Estimates, from a fitted model

Table. ML-estimated lattice parameter a [nm].
Ia-3d Li3Ho2.94Tm0.06Te2O12, 0.96
BaCa2SnO5 (P-4b2, tetragonal), 0.73
Ta3Te2 (P4/mbm, tetragonal), 0.396
Sm0.9Pr0.1Mn2Ge2 (I4/mmm, tetragonal), 0.415
Li0.35CoN0.08O1.92 (R-3m, rhombohedral), 0.624
Cs2LiGdF6 (Fm-3m, cubic), 0.79
Co1.873Mo0.366Nb0.561Ni0.2 (Fd-3m, cubic), 0.65
BrCr3S3 (R-3, rhombohedral), 0.80